Values estimated by a neural network for real and hypothetical materials

- K2Cd2OSe2 (11-2) (C2/m, #12): ML-r²SCAN ionization potential 4.66 eV